Surrogate-model predictions

surrogate r2SCAN+rVV10 predicts that Im-3m Li(110) on top of Pm-3m Pd3Sn(100) has an interface separation energy of 3 J/m^2.

surrogate r2SCAN+rVV10 gives Fm-3m NdN(100) on I4/mmm Ba2SnO4(001) an interface separation energy of 0.8 J/m^2.

surrogate r2SCAN+rVV10 predicts that P63/mmc AuSn(10-10) on Pm-3m Ni3Si(111) has an interface separation energy of 2.2 J/m^2.

surrogate r2SCAN+rVV10 gives Fm-3m Ag(100) on top of C2/c BeP2(110) (remark: this method failed a lab check: work of separation) an interface separation energy of 1.1 J/m^2.

surrogate r2SCAN+rVV10 gives Pm-3n Mo3Ge(100) on P21/m Ir4Si5(001) an interface separation energy of 4 J/m^2.

surrogate r2SCAN+rVV10 gives I4/mmm Pt2Si(100) on top of P-3m1 Sm2O2Se(01-11) (remark: this method failed a lab check: work of separation) an interface separation energy of 1.1 J/m^2.

surrogate r2SCAN+rVV10 gives P4/mbm Nb3B2(111) on I-42d AgGaSe2(110) (remark: this method failed a lab check: work of separation) an interface separation energy of 2.8 J/m^2.

surrogate r2SCAN+rVV10 predicts that P4mm PbTiO3(210) on top of F-43m GaAs(110) has an interface separation energy of 0.7 J/m^2.

surrogate r2SCAN+rVV10 gives P-3m1 TiSe2(0001) on R-3m BaTiF6(11-20) (remark: this method failed a lab check: work of separation) an interface separation energy of 0.2 J/m^2.

surrogate r2SCAN+rVV10 gives P2_13 CoSi(110) on top of Pbcn MgTe2O5(001) (remark: this method failed a lab check: work of separation) an interface separation energy of 0.9 J/m^2.

surrogate r2SCAN+rVV10 predicts that P63/mmc Cr2AlC(10-10) on P63/mmc Ru2B3(10-10) has an interface separation energy of 3.7 J/m^2.

surrogate r2SCAN+rVV10 predicts that Fm-3m TaC(100) on top of Pbcn FeAl3Si2(100) has an interface separation energy of 1.7 J/m^2.

surrogate r2SCAN+rVV10 gives Fm-3m Rh(110) on F-43m ZnS(100) (remark: this method failed a lab check: work of separation) an interface separation energy of 2.2 J/m^2.

surrogate r2SCAN+rVV10 predicts that Fm-3m AgBr(100) on top of P4/nmm AgLaOS(102) has an interface separation energy of 0.9 J/m^2.

surrogate r2SCAN+rVV10 gives Sb(0001) on MoO2(100) (tugarinovite structure) (remark: this method has passed no lab check, and failed one on pairs that react) a work of interfacial separation per unit area of 0.5 J/m^2.

surrogate r2SCAN+rVV10 gives R-3m Bi4Se3(0001) on top of Fm-3m TaN(100) an interface separation energy of 1 J/m^2.

surrogate r2SCAN+rVV10 gives C2/m Ta2Te3(20-1) on P212121 BaSiO3(001) (remark: this method failed a lab check: work of separation) an interface separation energy of 0.3 J/m^2.

surrogate r2SCAN+rVV10 predicts that P63/mmc CuS(0001) on I4/mmm TaNi2(001) has an interface separation energy of 3 J/m^2.

surrogate r2SCAN+rVV10 gives P63/mmc Mg(0001) on Pm-3m ScPd3(111) an interface separation energy of 2.6 J/m^2.

surrogate r2SCAN+rVV10 predicts that Fm-3m Pb(100) on top of P6_3/mmc Nb2AlC(0001) has an interface separation energy of 2.6 J/m^2.

surrogate r2SCAN+rVV10 predicts that Fm-3m Ir(100) on top of Cmcm NiB(010) has an interface separation energy of 4.1 J/m^2.

surrogate r2SCAN+rVV10 gives Pnnm PtO2(010) on P-3m1 ZrS2(0001) an interface separation energy of 1 J/m^2.

surrogate r2SCAN+rVV10 gives P4_132 Ta3Al2C(110) on top of Pm-3m SrMg(110) an interface separation energy of 2.3 J/m^2.

surrogate r2SCAN+rVV10 predicts that Pm-3m LaPb3(100) on P6/mmm LaZn5(11-21) has an interface separation energy of 1.8 J/m^2.